Properties predicted by machine learning

At the ML-r2SCAN meta-GGA level, Cr2GaInO12V2 (P-1, no. 2) shows a predicted direct-gap volume deformation potential aV of -0.20 eV.
According to ML-r2SCAN meta-GGA, AgSiGe2O7 (C2) has a predicted direct-gap volume deformation potential aV of -1.07 eV.
According to ML-r2SCAN+rVV10, C14H14Cl2MnAs2O2 (P-1, no. 2) has a predicted direct-gap volume deformation potential aV of 1.30 eV.
According to ML-r2SCAN meta-GGA, RhGeS (P21) has a predicted direct-gap volume deformation potential aV of -1.18 eV.
According to ML-r2SCAN+rVV10, Ba5OSb2Se (P4/mmm, no. 123) has a predicted direct-gap volume deformation potential aV of 1.81 eV.
At the ML-r2SCAN+rVV10 level, CaCuLaSTe2 (Cmcm, no. 63) shows a predicted direct-gap volume deformation potential aV of 1.50 eV.
At the ML-r2SCAN+rVV10 level, KSrTe3Y (Cmcm, no. 63) shows a predicted direct-gap volume deformation potential aV of 1.82 eV.
At the ML-r2SCAN meta-GGA level, NaCdAsO4 (Pna21) shows a predicted direct-gap volume deformation potential aV of -2.44 eV.
At the ML-r2SCAN+rVV10 level, C6H4PdF6O2 (P21/m) shows a predicted direct-gap volume deformation potential aV of 0.29 eV.
At the ML-r2SCAN+rVV10 level, GaInSSn3Te5 (Cmc21, no. 36) shows a predicted direct-gap volume deformation potential aV of 2.85 eV.
At the ML-r2SCAN+rVV10 level, Ba4ZrAs4 (P42/nmc) shows a predicted direct-gap volume deformation potential aV of 1.25 eV.
At the ML-r2SCAN meta-GGA level, BZT (barium zinc tantalum oxide) shows a predicted direct-gap volume deformation potential aV of 0.03 eV.
At the ML-r2SCAN meta-GGA level, AlMgSbSe (R3m, no. 160) shows a predicted direct-gap volume deformation potential aV of -1.66 eV.
According to ML-r2SCAN meta-GGA, Cs2F12O3Rb4Te3 (C2/c, no. 15) has a predicted direct-gap volume deformation potential aV of 0.66 eV.
According to ML-r2SCAN meta-GGA, AgGaSeS (I212121) has a predicted direct-gap volume deformation potential aV of -2.95 eV.
According to ML-r2SCAN+rVV10, AuMgRbSe2 (Cmme, no. 67) has a predicted direct-gap volume deformation potential aV of 1.14 eV.